These calculated values have been blurred a little, so none is exact

Calculations on the 1NN complex of a vacancy left by a missing O atom with the V_Ti defect in rutile (TiO2) with approximate HSE06 (remark: sensitive to the host's soft mode; the host may rearrange around v_O–v_Ti(+2); a lower state of v_O–v_Ti(+2) may be missing; the host may rearrange around v_Ti(0)) yield a complex binding energy with E_F at the host's own trapped hole's level of -0.12 eV.
Calculations on Hf on In's site next to interstitial H in bixbyite In2O3 with approximate HSE06 yield a reaction energy gain for Hf_In(+1) + H_i(+1) → Hf_In–H_i(+2) of -0.02 eV.
With approximate HSE06, we obtain for the Hf_Ga-V_O pair in β-Ga2O3 (C2/m) (remark: at or just beyond a band edge in HSE06) an energy of the +1/0 transition above the valence band top of 4.06 eV.
With approximate HSE06, we obtain for interstitial H beside Hf on the Al site in α-Al2O3 a -1/-2 level, VBM-referenced of 7.77 eV.
With approximate HSE06, we obtain for the first-neighbour pair formed by substitutional B on the Si site and an empty Si lattice site in 4H-SiC (remark: B_Si–v_Si(-4) may not be converged; B_Si–v_Si can rearrange into a lower defect; v_Si can rearrange into a lower defect) a binding energy associated with B_Si(-1) + v_Si(-3) → B_Si–v_Si(-4) of -0.44 eV.
Calculations on Hf on Al's site next to Sc on Al's site in wurtzite AlN with approximate HSE06 yield a binding energy (positive if they attract) (Fermi level at the conduction band's bottom) of 0.89 eV.
Calculations on a vacancy left by a missing Si atom directly beside P occupying one Si site in hafnon (HfSiO4) with approximate HSE06 (remark: P_Si–v_Si(+1) can rearrange into a lower defect; P_Si–v_Si can rearrange into a lower defect; v_Si(0) can rearrange into a lower defect; v_Si can rearrange into a lower defect) yield a binding energy (positive if they attract) (P_Si(+1) + v_Si(0) → P_Si–v_Si(+1)) of -0.03 eV.
Calculations on a complex of F on the N site and an O atom occupying a N site in wurtzite GaN (P63mc) with approximate HSE06 yield a pair binding energy for a Fermi level at the valence band's top of -0.93 eV.
Calculations on lithium substituting for magnesium paired with a nitrogen atom occupying an oxygen site in MgO (Fm-3m) with approximate HSE06 yield a ε(+3/0) referenced to the valence band edge of 1.12 eV.